To the reader: each result here is what a machine-learned model estimates the named functional would give, not a calculation or measurement. Some random noise has been added.

With exchange and correlation described by ML-HSE06, the defect-pair binding energy (all species neutral, positive for attraction) for Cl occupying one O site in the first coordination shell of a single vanadium interstitial in Al2O3 (R-3c) is -1.1 eV.
The table lists the ML-r2SCAN best-site segregation energy (interface minus semiconductor interior) for one C atom in an interstitial position where Gd3Si5 meets SiGe(110) (remark: an idealized interface) as -3.46 eV.
In this work, the best-site segregation energy (interface minus semiconductor interior) for the YCu2/Ge(001) interface with an extra Mn atom between lattice sites (remark: an idealized interface) at the ML-r2SCAN level is -3.6 eV.
Here the neutral-state binding energy for the 1NN complex of the Mn_Si substitutional defect with the O_i defect in Si is given by ML-HSE06 as 0.9 eV.
Result for a complex of a single O interstitial and F occupying one Ge site at nearest-neighbour separation in Ge (Fd-3m), ML-HSE06 level, binding energy (energy released when two neutral defects form a neutral pair): about 1.7 eV.
Going by ML-r2SCAN, the work of separation after relaxation for TiN(001)/ilmenite-type MgTiO3(10-14) with an amount of C equivalent to 0.38 ML between film and substrate (remark: not checked against measurements) should be about 0.6 J/m².
